Surrogate-model predictions

| compound | theory | remark | result |
|---|---|---|---|
| In2O3(110) (bixbyite structure) with a Pb(111) overlayer | estimated r2SCAN+rVV10 | this method failed a lab check: a work of adhesion's change between two substrates | work of interfacial separation per unit area 1.08 J m-2 |
| Ta2GaC(0001) [P63/mmc]/TbMg(110) [Pm-3m] junction | estimated r2SCAN+rVV10 | - | interface separation energy 3.03 J m-2 |
| TbHg(100) [Pm-3m]/TiSi2(111) [Fddd] junction | estimated r2SCAN+rVV10 | - | interface separation energy 2.8 J m-2 |
| Pbam Ru5Si3(110) on Pm-3m RbAu(110) | estimated r2SCAN+rVV10 | this method failed a lab check: work of separation | interface separation energy 1.53 J m-2 |
| Im-3m Fe(110) on Pa-3 PdAs2(100) | estimated r2SCAN+rVV10 | - | interface separation energy 2.79 J m-2 |
| C2/c Cu6Sn5(110) on Pmmn Cu3Al(001) | estimated r2SCAN+rVV10 | - | interface separation energy 2.56 J m-2 |
| Rb2SnCl6(111) [Fm-3m]/HfO2(101) [P42/nmc] junction | estimated r2SCAN+rVV10 | - | interface separation energy 0.45 J m-2 |
| P4/mbm YB4(100) on P4/mmm K2PtCl4(100) | estimated r2SCAN+rVV10 | this method failed a lab check: work of separation | interface separation energy 0.72 J m-2 |
| TiC(100) [Fm-3m]/NbTe4(100) [P4/mcc] junction | estimated r2SCAN+rVV10 | - | interface separation energy 0.54 J m-2 |
| TaN(100) [Fm-3m]/Rb2Te(111) [Fm-3m] junction | estimated r2SCAN+rVV10 | this method failed a lab check: work of separation | interface separation energy 0.26 J m-2 |
| CuAu(110) [P4/mmm]/Bi2O2S(110) [Pnnm] junction | estimated r2SCAN+rVV10 | this method failed a lab check: work of separation | interface separation energy 0.83 J m-2 |
| CrSBr(001) [Pmmn]/BaSb2O6(11-20) [P-31m] junction | estimated r2SCAN+rVV10 | - | interface separation energy 0.22 J m-2 |